Task: estimate the ML-r2SCAN meta-GGA result for Ba5Sb8 (I4mm).
Answer: directionally averaged lattice thermal conductivity κ_l at room temperature for a monoisotopic composition (Peierls–Boltzmann equation, r2SCAN) 0.5 W/mK

Q: What does ML-r2SCAN meta-GGA give for Sc5Co4Pd (P4/mmm)?
A: The bulk resistivity at room temperature is 10 μΩ-cm.

Q: What does ML-r²SCAN+rVV10 give for Na2PTe2 (P212121)?
A: The shear modulus is 9 GPa.

Q: What does ML-r²SCAN+rVV10 give for Cmcm TiSi2(001) on I41/amd HfSiO4(100) (remark: this method failed a lab check)?
A: The work of interfacial separation is 1.0 J/m2.

Q: What does ML-r²SCAN+rVV10 with HSE06 band edges give for the fcc Au(100)/orthorhombic Bi2S3(100) interface (remark: this method failed a lab check)?
A: The Schottky barrier Φ_n is 0.0 eV.

Q: What does ML-r2SCAN meta-GGA give for a-HfO2 covered by Nb3Re (remark: a learned potential made the glass)?
A: The ideal work of separation with unrelaxed surfaces is 3.1 J/m2.

Q: What does ML-r2SCAN meta-GGA give for TiMo2Mn (F-43m)?
A: The E_f is 0.0 eV/atom.

Task: estimate the ML-r2SCAN meta-GGA result for LaIn2Al9 (R-3m).
Answer: shear modulus 22 GPa

Task: estimate the ML-r²SCAN+rVV10 with HSE06 band edges result for Ir(111) on top of B-type pentoxide-structured Ta2O5(110).
Answer: Schottky barrier Φ_n 2.3 eV

Task: estimate the ML-r²SCAN with HSE06 band edges result for Er on Bi's site in Sr2BiScO6 (P21/c) (in the growth that favours it most) (remark: further charges may be stable).
Answer: formation energy (E_F = E_g/2) 1.4 eV

Q: What does ML-r²SCAN+rVV10 give for Ru(0001) on top of Mn5Si3-structured Ti5Si3(10−10) (remark: this method failed a lab check)?
A: The work of separation (WoS) is 5.0 J/m2.

Task: estimate the ML-r²SCAN+rVV10 with HSE06 band edges result for 1L PbI2/Hf(0001) (remark: this method failed a lab check).
Answer: Schottky barrier Φ_n 1.2 eV

Task: estimate the ML model of a dielectric-dependent hybrid+SOC result for Sr0.5Pb0.5HfO3/KTaO3, (001) orientation, at the in-plane lattice constant of PbZr0.25Ti0.75O3 (remark: this method failed a lab check).
Answer: conduction-band offset (second layer minus the first layer) -1.3 eV

Task: estimate the ML-r2SCAN meta-GGA result for LaDySeClF2 (P-1) (remark: 4f levels left out).
Answer: estimated E_gap 0.8 eV

Task: estimate the ML-r2SCAN meta-GGA result for Ba2ZnSi4B2O14 (I-42m) (at 300 K).
Answer: lattice thermal conductivity κ_pure of isotopically pure material 2.0 W/mK

Task: estimate the ML-r²SCAN+rVV10 result for orthorhombic TiSi(110)/TiO2(100) [P42/mnm] (remark: this method failed a lab check).
Answer: work of interfacial separation 1.5 J/m2